Estimated by a model fitted to DFT

rutile TiO2, magnesium substituting for titanium paired with tin substituting for titanium / ML-estimated HSE06 / charge-conserving binding energy for Mg_Ti(0) + Sn_Ti(0) → Mg_Ti–Sn_Ti(0) 0.07 eV
cuprite Cu2O, nearest-neighbour configuration of Sr substituting for Cu and Nb at a site normally held by Cu / ML-HSE06 / binding energy (positive if they attract) (between neutral defects) 0.61 eV
diamond cubic Si, Ag_Si substitutional defect and an interstitial N atom side by side / estimated HSE06 / reaction energy gain for Ag_Si(0) + N_i(0) → Ag_Si–N_i(0) 1.45 eV
rhombohedral LaAlO3, Zn on the Al site beside a C_O substitution / ML-estimated HSE06 / binding energy of the neutral pair 2.58 eV
α-quartz GeO2, nearest-neighbour pair of K occupying one Ge site and F at a site normally held by O / estimated HSE06 / binding energy associated with F_O(+1) + K_Ge(0) → F_O–K_Ge(+1) 2.25 eV
zinc-blende GaP, single Be interstitial and a vacant Ga site on neighbouring sites / surrogate HSE06 / binding energy for v_Ga(-3) + Be_i(+2) → v_Ga–Be_i(-1) 4.04 eV
monoclinic ZrO2, one Fe atom in place of a host Zr atom immediately neighbouring Sn at a site normally held by Zr / ML-estimated HSE06 / binding energy, neutral complex from neutral partners 0.1 eV
wurtzite GaN in P63mc, O in place of one N atom paired with substitutional P on the Ga sublattice / estimated HSE06 / complex binding energy for total charge +3 -1.45 eV
2H-MoS2 in P63/mmc, Ba_Mo substitution next to Hf replacing a Mo atom / ML-estimated HSE06 / defect-pair binding energy for Ba_Mo(0) + Hf_Mo(0) → Ba_Mo–Hf_Mo(0) 1.01 eV
α-Al2O3 in R-3c, substitutional strontium on the aluminum sublattice next to an aluminum vacancy / estimated HSE06 / binding energy of the pair in charge state -4 -0.49 eV
diamond-cubic Ge in Fd-3m, Ge monovacancy directly beside substitutional Zn on the Ge site / ML-HSE06 / binding energy (attraction positive) for Zn_Ge(-2) + v_Ge(0) + h⁺ → Zn_Ge–v_Ge(-1) 1.28 eV
CuAu-I ordered InGaAs2 in P-4m2, Ti_In substitutional defect paired with Co at an interstitial site at nearest-neighbour distance, an ordered alloy / surrogate HSE06 / complex binding energy with E_F at the conduction band's bottom -0.27 eV
Hf0.5Zr0.5O2 in hafnia's polar orthorhombic form, with Hf and Zr in alternate (001) planes, complex of beryllium in place of one hafnium atom and a fluorine interstitial / surrogate HSE06 / complex binding energy with E_F at mid-gap 0.23 eV
monoclinic Ga2O3, Ti_Ga-Cu_i pair / surrogate HSE06 / pair binding energy (Ti_Ga(+1) + Cu_i(+2) → Ti_Ga–Cu_i(+3)) -0.76 eV
4H-SiC, 1NN complex of one C atom in an interstitial position with Cl at a site normally held by Si / ML-predicted HSE06 / stabilization energy of the pair in Cl_Si(+1) + C_i(+1) → Cl_Si–C_i(+2) 2.54 eV
zinc-blende AlAs, Na_Al-Cu_i complex / ML-estimated HSE06 / reaction energy gain for Na_Al(0) + Cu_i(+1) → Na_Al–Cu_i(+1) 0.55 eV
zinc-blende SiGe, F-on-Si substitution in the first coordination shell of the In-on-Ge substitution, an ordered alloy / estimated HSE06 / binding energy (positive if they attract) (Fermi level at mid-gap) 1.43 eV
wurtzite BeO, H interstitial in the first coordination shell of a single Re atom replacing Be / ML-predicted HSE06 / pair binding energy (Re_Be(+1) + H_i(+1) → Re_Be–H_i(+2)) -0.18 eV
α-quartz SiO2 in P3221, K on Si's site next to interstitial F / ML-estimated HSE06 / neutral complex dissociation energy 2.99 eV
zinc-blende GaAs, Cd on Ga's site next to Hf on Ga's site / ML-predicted HSE06 / defect-pair binding energy for Cd_Ga(-1) + Hf_Ga(+1) → Cd_Ga–Hf_Ga(0) 0.32 eV
zircon, ZrSiO4, nearest-neighbor pair of a hydrogen interstitial and molybdenum on the silicon site / surrogate HSE06 / complex binding energy for total charge 0 1.6 eV
MgO in Fm-3m, nearest-neighbour configuration of the Li interstitial and the Zr-on-Mg substitution / ML-HSE06 / binding energy (positive if they attract) (Zr_Mg(0) + Li_i(+1) → Zr_Mg–Li_i(+1)) 0.27 eV
zinc-blende InP, complex of a phosphorus atom occupying an indium site and interstitial chromium / ML-HSE06 / binding energy for P_In(+1) + Cr_i(+1) → P_In–Cr_i(+2) 0.81 eV
alpha-SnO in P4/nmm, first-neighbour pair formed by As substituting for Sn and In occupying one Sn site / ML-predicted HSE06 / binding energy of the 0 complex 0.3 eV
bixbyite In2O3, nearest-neighbour configuration of an interstitial F atom and a single Li atom replacing In / ML-HSE06 / Fermi-level-dependent binding energy at mid-gap 0.69 eV
HfO2 in Pca21, O interstitial beside a Hf atom at an interstitial site / estimated HSE06 / fixed-charge binding energy (q = -4) 0.21 eV
β-Si3N4 in P63/m, nearest-neighbour configuration of substitutional Ga on the N site and the Li_i defect / estimated HSE06 / Fermi-level-dependent binding energy at mid-gap 0.48 eV
alpha-CaF2, Mg substituting for Ca beside substitutional Li on the Ca sublattice / ML-estimated HSE06 / complex binding energy for total charge 0 0.37 eV
rutile SnO2 in P42/mnm, complex of a Ga_Sn substitution and interstitial Cu / ML-HSE06 / binding energy (positive if they attract) (Fermi level at the conduction band's bottom) 0.9 eV
sphalerite ZnTe, Ag on the Zn sublattice with Br substituting for Te as its nearest neighbour / ML-HSE06 / neutral-state association energy 2.62 eV
zinc-blende CdTe, substitutional N on the Te sublattice next to O substituting for Te / ML-estimated HSE06 / binding energy evaluated at the conduction band's bottom 0.05 eV
crystalline InGaZnO4, with Ga and Zn ordered in rows, Ag-on-In substitution directly beside substitutional Ti on the In site / estimated HSE06 / binding energy with pair and constituents neutral 2.79 eV